Estimates for ideal, clean interfaces

ML-predicted r2SCAN+rVV10 gives the YPt₂(111)/Ti₂AlN(0001) interface a work of separation of 4.77 J/m².